ML-r2SCAN with HSE06's shift predicts that a-As12Bi8Ge16Se64 (remark: a learned potential made the glass; this method failed a lab check) has an estimated Tauc gap of 1.7 eV.
ML-r2SCAN with HSE06's shift predicts that a-Si0.41Ga0.33W0.17In0.09O1.96 (remark: a learned potential made the glass; this method failed a lab check) has an estimated Tauc gap of 4.5 eV.
ML-r2SCAN with HSE06's shift predicts that a-Hf0.59Zr0.41OxNy (N/(N+O) = 0.41) (remark: a learned potential made the glass; this method failed a lab check) has an estimated Tauc gap of 3.2 eV.
ML-r2SCAN with HSE06's shift predicts that a-Ta0.44Ti0.38Bi0.18O2.13 (remark: a learned potential made the glass; this method failed a lab check) has an estimated Tauc gap of 4.1 eV.
ML-r2SCAN with HSE06's shift gives amorphous Ge89Pb11 oxide (remark: a learned potential made the glass; this method failed a lab check) an estimated Tauc gap of 4.5 eV.
ML-r2SCAN with HSE06's shift predicts that a-Ag5Se61Te34 (remark: a learned potential made the glass; this method failed a lab check) has an estimated Tauc gap of 0.7 eV.
ML-r2SCAN with HSE06's shift gives amorphous In57Sn18Si12W13 oxide (remark: a learned potential made the glass; this method failed a lab check) an estimated Tauc gap of 3.3 eV.
ML-r2SCAN with HSE06's shift gives a-Ge6S10Se71Si13 (remark: a learned potential made the glass; this method failed a lab check) an estimated Tauc gap of 1.7 eV.